| formula | symmetry | system | theory | remark | ionization potential [eV] |
|---|---|---|---|---|---|
| GaGeSe | R-3m | (0001) face, from the bulk band edges | ML-r²SCAN+rVV10 | - | 4.80 |
| Bi2PrO4Cl | P4/mmm | (100) face, from the bulk band edges | ML-HSE06 | 4f levels left out | 6.30 |
| V2ZnBaO7 | P21/c | (10-2) face, from the bulk band edges | ML-HSE06 | - | 8.21 |
| Ba2GdGaS5 | P-1 | (10-1) surface, from the bulk band edges | ML-HSE06 | - | 5.21 |
| ZnAl2TeO6 | R-3m | (0001) face, from the bulk band edges | ML-r2SCAN | - | 5.52 |
| Ni3MgSrO5 | I-4 | (130) face, from the bulk band edges | ML-r2SCAN | - | 4.11 |
| Cu4Y4K2Se9 | C2/m | (010) face, from the bulk band edges | ML-HSE06 | - | 4.65 |
| VSbO4 | P21/m | (100) face, from the bulk band edges | ML-HSE06 | - | 6.88 |